Estimates, from a fitted model

The room-temperature ML-estimated highest phonon frequency for K2Zn6S7 is approximately 346 cm⁻¹. The room-temperature ML-estimated band gap energy for TiS0.04O1.96 is approximately 2.67 eV.